Surrogate-model predictions for known or invented materials (not calculations).

1. monoclinic InNi15Si8O32 in Cm: ML-r2SCAN+U shifted to the HSE06 gap lowest photon energy with direct absorption coefficient α_dir ≥ 10 μm⁻¹ 3.90 eV
2. tetragonal PH4Br in P4/nmm: ML-r2SCAN+rVV10 shifted to the HSE06 gap lowest photon energy with direct absorption coefficient α_dir ≥ 10 μm⁻¹ 5.93 eV
3. monoclinic ZrKICl4 in Cm: ML-r2SCAN+U shifted to the HSE06 gap lowest photon energy with direct absorption coefficient α_dir ≥ 10 μm⁻¹ 3.68 eV
4. orthorhombic Hg2Sn3Cd4O12 in Pbam: ML-r2SCAN shifted to the HSE06 gap lowest photon energy with direct absorption coefficient α_dir ≥ 10 μm⁻¹ 3.55 eV
5. tetragonal Tm4CaTeN4 in I4/m: ML-r2SCAN shifted to the HSE06 gap lowest photon energy with direct absorption coefficient α_dir ≥ 10 μm⁻¹ 2.54 eV
6. monoclinic PdCu2Y2Sr2BaO10 in Cm: ML-r2SCAN shifted to the HSE06 gap lowest photon energy with direct absorption coefficient α_dir ≥ 10 μm⁻¹ 3.32 eV
7. C10F11BrO2 in I-42m: ML-r2SCAN+rVV10 shifted to the HSE06 gap lowest photon energy with direct absorption coefficient α_dir ≥ 10 μm⁻¹ 5.24 eV
8. monoclinic InFrSiS4 in P21/c: ML-r2SCAN+rVV10 shifted to the HSE06 gap lowest photon energy with direct absorption coefficient α_dir ≥ 10 μm⁻¹ 4.51 eV
9. orthorhombic TlCu3O8Se2Br in Pmmn: ML-r2SCAN+rVV10 shifted to the HSE06 gap lowest photon energy with direct absorption coefficient α_dir ≥ 10 μm⁻¹ 3.37 eV
10. cubic Sc2SrS4 in Fd-3m: ML-r2SCAN shifted to the HSE06 gap lowest photon energy with direct absorption coefficient α_dir ≥ 10 μm⁻¹ 3.54 eV
11. monoclinic Na3OsO6H2 in P21/m: ML-r2SCAN shifted to the HSE06 gap lowest photon energy with direct absorption coefficient α_dir ≥ 10 μm⁻¹ 2.57 eV
12. cubic ZnK6Cl8 in Fm-3m: ML-r2SCAN shifted to the HSE06 gap lowest photon energy with direct absorption coefficient α_dir ≥ 10 μm⁻¹ 6.76 eV
13. trigonal Bi3NpSrTeS6O6 in P-31c: ML-r2SCAN shifted to the HSE06 gap+SOC lowest photon energy with direct absorption coefficient α_dir ≥ 10 μm⁻¹ 2.21 eV
14. monoclinic C6H10Cl2Ge4 in P21/c: ML-r2SCAN+rVV10 shifted to the HSE06 gap lowest photon energy with direct absorption coefficient α_dir ≥ 10 μm⁻¹ 4.51 eV
15. rhombohedral PaAc2TlS6 in R3: ML-r2SCAN+rVV10 shifted to the HSE06 gap lowest photon energy with direct absorption coefficient α_dir ≥ 10 μm⁻¹ 3.15 eV
16. monoclinic CdCsCl2F in P21/m: ML-r2SCAN+rVV10 shifted to the HSE06 gap lowest photon energy with direct absorption coefficient α_dir ≥ 10 μm⁻¹ 6.06 eV
17. tetragonal PtAg2F6 in P42/mnm: ML-r2SCAN shifted to the HSE06 gap lowest photon energy with direct absorption coefficient α_dir ≥ 10 μm⁻¹ 3.61 eV
18. Cs2HfICl5 in I4mm: ML-r2SCAN shifted to the HSE06 gap+SOC lowest photon energy with direct absorption coefficient α_dir ≥ 10 μm⁻¹ 4.29 eV
19. orthorhombic WInO4Br in Pmn21: ML-r2SCAN shifted to the HSE06 gap lowest photon energy with direct absorption coefficient α_dir ≥ 10 μm⁻¹ 4.55 eV
20. rhombohedral CaNaI3 in R-3: ML-r2SCAN+rVV10 shifted to the HSE06 gap lowest photon energy with direct absorption coefficient α_dir ≥ 10 μm⁻¹ 5.47 eV
21. tetragonal K2TeI2Br4 in I4/m: ML-r2SCAN+rVV10 shifted to the HSE06 gap lowest photon energy with direct absorption coefficient α_dir ≥ 10 μm⁻¹ 2.72 eV
22. monoclinic RuNiP4 in P21/c: ML-r2SCAN shifted to the HSE06 gap lowest photon energy with direct absorption coefficient α_dir ≥ 10 μm⁻¹ 1.67 eV
23. tetragonal Sn3MgSe4 in P-4m2: ML-r2SCAN+rVV10 shifted to the HSE06 gap lowest photon energy with direct absorption coefficient α_dir ≥ 10 μm⁻¹ 1.43 eV
24. triclinic BaLa2TeO8 in P-1: ML-r2SCAN shifted to the HSE06 gap lowest photon energy with direct absorption coefficient α_dir ≥ 10 μm⁻¹ 5.83 eV
25. MgNi7P2O13 in P1: ML-r2SCAN+U shifted to the HSE06 gap lowest photon energy with direct absorption coefficient α_dir ≥ 10 μm⁻¹ 4.92 eV
26. cubic UCaF6 in Fm-3m: ML-r2SCAN+U shifted to the HSE06 gap lowest photon energy with direct absorption coefficient α_dir ≥ 10 μm⁻¹ 7.44 eV
27. K2ZrBi2 in P1: ML-r2SCAN shifted to the HSE06 gap+SOC lowest photon energy with direct absorption coefficient α_dir ≥ 10 μm⁻¹ 1.13 eV
28. monoclinic NiCo2Mg3Li2F17 in P21: ML-r2SCAN+U shifted to the HSE06 gap lowest photon energy with direct absorption coefficient α_dir ≥ 10 μm⁻¹ 3.86 eV
29. monoclinic C13H8Cl2O in P21/c: ML-r2SCAN+rVV10 shifted to the HSE06 gap lowest photon energy with direct absorption coefficient α_dir ≥ 10 μm⁻¹ 3.21 eV
30. monoclinic VSc2O4 in P21/c: ML-r2SCAN+U shifted to the HSE06 gap lowest photon energy with direct absorption coefficient α_dir ≥ 10 μm⁻¹ 2.76 eV
31. orthorhombic Nb2TaO7F in Cmmm: ML-r2SCAN shifted to the HSE06 gap lowest photon energy with direct absorption coefficient α_dir ≥ 10 μm⁻¹ 4.13 eV
32. cubic PuNa7Te3Cl24 in F-43m: ML-r2SCAN+rVV10 shifted to the HSE06 gap lowest photon energy with direct absorption coefficient α_dir ≥ 10 μm⁻¹ 3.27 eV